These calculated values have been blurred a little, so none is exact

Task: estimate the approximate HSE06 result for As on interstitial sites, q = +3 in HfO2 (monoclinic).
Answer: long-range migration barrier (along [1 0 1]) 3.54 eV